1. CsKPrYO₄ (P6₃/mmc, #194), at T = 300 K: ML-r²SCAN isotopically pure lattice thermal conductivity 4.9 W/(m K)
2. Sc₂InN₃ (C2/m, #12), at T = 300 K: ML-r²SCAN isotopically pure lattice thermal conductivity 9.2 W/(m K)
3. Y₂MnS₄ (Fd3̄m, #227), at T = 300 K: ML-r²SCAN isotopically pure lattice thermal conductivity 7.3 W/(m K)
4. NaV(MoO₄)₂ (C2/m, #12), at T = 300 K: ML-r²SCAN+U isotopically pure lattice thermal conductivity 2.44 W/(m K)